| Crystal | Space group | Functional | Modulus of elasticity in tension [GPa] |
|---|---|---|---|
| Mg1 Mn1 Ta4 | P4/mmm | ML-r²SCAN | 177 |
| Re2La | P63/mmc | ML-r²SCAN | 70 |
| PbS2 (lead(IV) sulfide) | Pa-3 | ML-r²SCAN+rVV10 | 23.7 |
| In2RhIr3As4 | P-4m2 | ML-r²SCAN | 106 |
| La1 Rh5 Y4 | P4/mmm | ML-r²SCAN | 79 |
| Al1 Fe1 O5 V1 | P21/c | ML-r²SCAN+U | 148 |
| B3 C2 Cu4 Nb4 Ta3 | Cmcm | ML-r²SCAN | 349 |
| Ga5 Ta17 | Fmmm | ML-GGA-PBEsol | 195 |
| B1 In1 O4 Zn1 | Pmmn | ML-r²SCAN | 169 |
| Ce8 Ti1 | I4/mmm | ML-r²SCAN | 74 |
| Ge2 O6 Ti1 | P42/mnm | ML-r²SCAN | 349 |
| Na3 O6 Si2 | C2/m | ML-r²SCAN | 76 |